{"formula": "MnSeO3", "sg": "P2_1/c", "xc": "ML-r2SCAN+U and HSE06", "static permittivity": 7.9}
{"formula": "Ba7AlBPtO9", "sg": "P-1", "xc": "ML-r2SCAN", "static permittivity": 18.8}
{"formula": "Sr3Al8NiO16", "sg": "I-4m2", "xc": "ML-r2SCAN+U and HSE06", "static permittivity": 9.3}
{"formula": "Li4Ga3SiAg3Se10", "sg": "P-1", "xc": "ML-r2SCAN", "static permittivity": 9.5}
{"formula": "RbAgCl2", "sg": "Cmcm", "xc": "ML-r2SCAN and r2SCAN+rVV10", "static permittivity": 7.2}
{"formula": "FeAs3O9", "sg": "Cc", "xc": "ML-r2SCAN+U and HSE06", "static permittivity": 8.0}
{"formula": "La6Zr3N10", "sg": "C2/m", "xc": "ML-r2SCANh", "static permittivity": 99}
{"formula": "KGaCr2O8", "sg": "C2/m", "xc": "ML-r2SCAN", "static permittivity": 7.5}
{"formula": "CuRuO3", "sg": "P2_1/c", "xc": "ML-PBEsol+U", "static permittivity": 25.0}
{"formula": "NiNb2N4", "sg": "C2/c", "xc": "ML-r2SCAN", "static permittivity": 42.8}
{"formula": "ScGaHfO5", "sg": "C2/c", "xc": "ML-HSE06", "static permittivity": 17.8}
{"formula": "Cd3(CO3)2", "sg": "P-1", "xc": "ML-r2SCANh", "static permittivity": 10.4}
{"formula": "Ag2F3", "sg": "C2/c", "xc": "ML-r2SCAN and HSE06", "static permittivity": 9.6}
{"formula": "TlNdTe2", "sg": "R-3m", "xc": "ML-r2SCAN+rVV10 and PBEsol", "static permittivity": 21.5}
{"formula": "RuBe2H6", "sg": "R-3", "xc": "ML-r2SCAN", "static permittivity": 7.7}
{"formula": "PdAs2O6", "sg": "I-4", "xc": "ML-r2SCAN, with HSE06's ε∞", "static permittivity": 6.04}
{"formula": "GdVO4", "sg": "Ia-3d", "xc": "ML-r2SCAN and HSE06", "static permittivity": 11.8}
{"formula": "Hf2N2S", "sg": "P6_3/mmc", "xc": "ML-r2SCANh", "static permittivity": 19.2}
{"formula": "GdZr2FeNiSb3", "sg": "P63mc", "xc": "ML-HSEsol", "static permittivity": 26.7}
{"formula": "RbMnICl2", "sg": "Cc", "xc": "ML-r2SCAN+U+rVV10 and HSE06", "static permittivity": 6.9}
{"formula": "BaMgZnSe3", "sg": "Pmn2_1", "xc": "ML-r2SCAN", "static permittivity": 11.5}
{"formula": "Co2MgSnTe4", "sg": "I-42m", "xc": "ML-r2SCAN and r2SCAN+rVV10", "static permittivity": 14.7}
{"formula": "AgCu2TaS4", "sg": "P-42m", "xc": "ML-r2SCAN", "static permittivity": 5.56}
{"formula": "NiGeO2", "sg": "P1", "xc": "ML-r2SCAN+U and HSE06", "static permittivity": 15.1}
{"formula": "CaMnTi2O6", "sg": "P4_2mc", "xc": "ML-r2SCAN+U and HSE06", "static permittivity": 100}
{"formula": "ReTeSe", "sg": "F-43m", "xc": "ML-r2SCAN", "static permittivity": 16.3}
{"formula": "Tm2CaMnO6", "sg": "P2_1/c", "xc": "ML-r2SCAN+U and HSE06", "static permittivity": 18.3}
{"formula": "K3CoO4", "sg": "Fmm2", "xc": "ML-r2SCAN+U and HSE06", "static permittivity": 7.5}
{"formula": "CrSnO(BO3)", "sg": "Pnma", "xc": "ML-r2SCAN+U and HSE06", "static permittivity": 10.1}
{"formula": "HgCd4Te5", "sg": "I-4", "xc": "ML-r2SCANh", "static permittivity": 11.7}
{"formula": "BaSrCuNi2F10", "sg": "Cmc21", "xc": "ML-r2SCAN+U and HSE06", "static permittivity": 8.9}
{"formula": "PbAsF7", "sg": "P2_1/m", "xc": "ML-PBE0", "static permittivity": 17.3}